# Values estimated by a neural network

ML-r2SCAN with HSE06 band edges run on Ta₃Sn/Ge (111) (remark: this method failed a lab check) finished: electron injection barrier = 0.56 eV
ML-r2SCAN with HSE06 band edges run on Sc₃RuC₄/β-Ga₂O₃ (-201) (remark: this method failed a lab check) finished: electron injection barrier = -0.36 eV
ML-r2SCAN with HSE06 band edges run on La₃In/GaN (0001) (remark: this method failed a lab check) finished: electron injection barrier = 0.63 eV
ML-r2SCAN with HSE06 band edges run on La₂Ni₃/Si (111), with C segregation (remark: this method failed a lab check) finished: electron injection barrier = 0.44 eV
ML-r2SCAN with HSE06 band edges run on YRh on 3C-SiC(001) (remark: this method failed a lab check) finished: electron injection barrier = 0.52 eV
ML-r2SCAN with HSE06 band edges run on NiAs2 on Si(001) (remark: this method failed a lab check) finished: electron injection barrier = 0.58 eV
ML-r2SCAN with HSE06 band edges run on Pd3P on diamond(001) (remark: this method failed a lab check) finished: electron injection barrier = 4.37 eV
ML-r2SCAN with HSE06 band edges run on VSi₂/AlGaN₂ (10-10) (remark: this method failed a lab check) finished: electron injection barrier = 1.43 eV
ML-r2SCAN with HSE06 band edges run on LaPd₃/Si (111), with Au segregation (remark: this method failed a lab check) finished: electron injection barrier = 0.59 eV
ML-r2SCAN with HSE06 band edges run on CrB/O-terminated diamond (111) (remark: this method failed a lab check) finished: electron injection barrier = 2.97 eV
ML-r2SCAN with HSE06 band edges run on TaNi₂/SiGe (110) (remark: this method failed a lab check) finished: electron injection barrier = 0.65 eV
ML-r2SCAN with HSE06 band edges run on Rh₂P/SiGe (100) (remark: this method failed a lab check) finished: electron injection barrier = 0.65 eV
ML-r2SCAN with HSE06 band edges run on Lu/Si (110), with S segregation (remark: this method failed a lab check) finished: electron injection barrier = 0.36 eV
ML-r2SCAN with HSE06 band edges run on Ta₂Ni/AlGaAs₂ (001) (remark: this method failed a lab check) finished: electron injection barrier = 0.96 eV
ML-r2SCAN with HSE06 band edges run on VPt/Si (100), with Li segregation (remark: this method failed a lab check) finished: electron injection barrier = 0.57 eV
ML-r2SCAN with HSE06 band edges run on LaGe/Ge (111) (remark: this method failed a lab check) finished: electron injection barrier = 0.50 eV
ML-r2SCAN with HSE06 band edges run on TiOs/Ge (100) (remark: this method failed a lab check) finished: electron injection barrier = 0.45 eV
ML-r2SCAN with HSE06 band edges run on MgRh/H-terminated diamond (111) (remark: this method failed a lab check) finished: electron injection barrier = 4.46 eV
ML-r2SCAN with HSE06 band edges run on La₃Sn₇/c-BN (001) (remark: this method failed a lab check) finished: electron injection barrier = 3.71 eV
ML-r2SCAN with HSE06 band edges run on ScH₂/ZnO (10-10) (remark: this method failed a lab check) finished: electron injection barrier = -0.20 eV
ML-r2SCAN with HSE06 band edges run on ZrZn/BAs (001) (remark: this method failed a lab check) finished: electron injection barrier = 1.07 eV
ML-r2SCAN with HSE06 band edges run on ScGa₂/Ge (111) (remark: this method failed a lab check) finished: electron injection barrier = 0.36 eV
ML-r2SCAN with HSE06 band edges run on MoSi₂/F-terminated diamond (110) (remark: this method failed a lab check) finished: electron injection barrier = 1.30 eV
ML-r2SCAN with HSE06 band edges run on CrSi/Si (110), with Mg segregation (remark: this method failed a lab check) finished: electron injection barrier = 0.39 eV
ML-r2SCAN with HSE06 band edges run on ScB₂/BP (110) (remark: this method failed a lab check) finished: electron injection barrier = 1.31 eV
ML-r2SCAN with HSE06 band edges run on TiIr/diamond (100) (remark: this method failed a lab check) finished: electron injection barrier = 4.00 eV
ML-r2SCAN with HSE06 band edges run on NbAu₂/CdSe (0001) (remark: this method failed a lab check) finished: electron injection barrier = -0.27 eV
ML-r2SCAN with HSE06 band edges run on ErAu/AlSb (110) (remark: this method failed a lab check; 4f levels left out) finished: electron injection barrier = 0.76 eV
ML-r2SCAN with HSE06 band edges run on ErBi/GaAs (100) (remark: this method failed a lab check; 4f levels left out) finished: electron injection barrier = 0.45 eV
ML-r2SCAN with HSE06 band edges run on Pd₂Ga/AlN (10-10) (remark: this method failed a lab check) finished: electron injection barrier = 3.08 eV
ML-r2SCAN with HSE06 band edges run on VIr₃/diamond (111) (remark: this method failed a lab check) finished: electron injection barrier = 4.28 eV
ML-r2SCAN with HSE06 band edges run on TiIr/InAlAs₂ (001) (remark: this method failed a lab check) finished: electron injection barrier = 0.45 eV